Surrogate-model predictions

| compound | space group | system | theory | remark | result |
|---|---|---|---|---|---|
| 4H-SiC | - | B on C's site next to interstitial F | surrogate HSE06 | shallow levels aren't counted | +2/+1 level, VBM-referenced 0.33 eV |
| α-Al2O3 | - | interstitial Cu atom in the first coordination shell of Mo at a site normally held by Al | estimated HSE06 | shallow levels aren't counted | thermodynamic charge transition level (-1/-2) from the valence band 7.53 eV |
| wurtzite AlN | - | nearest-neighbour configuration of O substituting for N and one Na atom in place of a host Al atom | ML-HSE06 | - | binding energy when E_F lies at the valence band's top 0.73 eV |
| wurtzite GaN | P63mc | As_N-W_Ga pair | ML-HSE06 | - | pair binding energy for a Fermi level at the conduction band's bottom 0.62 eV |
| cubic BN | - | Si_B-Be_i pair | estimated HSE06 | - | reaction energy gain for Si_B(+1) + Be_i(+2) → Si_B–Be_i(+3) -1.28 eV |
| monoclinic HfO2 | P21/c | B on Hf's site next to Si on O's site | ML-predicted HSE06 | - | binding energy of the complex formed via B_Hf(-1) + Si_O(+4) → B_Hf–Si_O(+3) 4.64 eV |
| 2H-WS2 | P63/mmc | complex of interstitial Mn and interstitial Ni | surrogate HSE06 | shallow levels aren't counted | transition level for +1/0 relative to the VBM 1.21 eV |
| beta-Ga2O3 | - | sulfur on the oxygen site paired with a potassium interstitial | estimated HSE06 | shallow levels aren't counted | E(+3/+1) − E_VBM 1.29 eV |
| anatase (TiO2) | - | nearest-neighbor pair of a V_O vacancy and Na at a Ti site | ML-HSE06 | - | binding energy (positive if they attract) (between neutral defects) 5.28 eV |
| hafnon, HfSiO4 | - | Sc_Si-Hf_i pair | surrogate HSE06 | - | binding energy (positive if they attract) (Sc_Si(-1) + Hf_i(-2) → Sc_Si–Hf_i(-3)) -0.1 eV |
| diamond cubic Si | Fd-3m | Bi on Si's site next to interstitial vanadium (V, which isn't a vacancy) | ML-predicted HSE06 | shallow levels aren't counted | transition level above valence band (+1/0) 0.81 eV |
| HfZrO4 | Pc | B_Hf-Si_Hf complex, an ordered alloy | estimated HSE06 | shallow levels aren't counted | thermodynamic charge transition level (-1/-3) from the valence band 5.07 eV |
| ZnO | P63mc | C migration by the vacancy mechanism, wurtzite, on O's site, paired with a vacancy of O, charge -2 | surrogate r2SCAN | - | rate-limiting migration barrier 2.73 eV |
| zinc-blende ZnTe | - | Mg atom at an interstitial site in charge state +2 | ML-estimated HSE06 | - | energy barrier for diffusion (excluding formation) 0.73 eV |
| crystalline InGaZnO4, with Ga and Zn ordered in rows | - | Be on the Ga site next to Re at a Ga site | ML-HSE06 | - | binding energy (positive if they attract) (Fermi level at the valence band's top) 0.59 eV |
| α-quartz SiO2 | P3221 | S at a site normally held by O and Te occupying one O site on neighbouring sites | ML-estimated HSE06 | - | binding energy of the neutral pair 0.39 eV |